Output of a DFT surrogate for known or invented materials (not calculations):

rhombohedral Ba6BiFe(BO3)6 (space group R-3); ML-r2SCAN+U; hole mass parallel to the c-axis 5.3 m_0
TaCr2RuW2O12 (space group C2/c); ML-r2SCAN+U; MFA critical temperature T_c 152 K